Q: What does ML-r2SCAN with HSE06 band edges give for LaTe/4H-SiC(000-1) (remark: this method failed a lab check)?
A: The n-type Schottky barrier height is 2.61 eV.